{"compound": "KFeW2O8", "space_group": "C2/c", "system": "at a temperature of 300 K", "method": "ML-DFT (r2SCAN)", "C_V [MJ/(m³ K)]": 2.08}
{"compound": "KYbSe2", "space_group": "P63/mmc", "system": "at a temperature of 300 K", "method": "ML-r²SCAN+rVV10", "C_V [MJ/(m³ K)]": 1.41}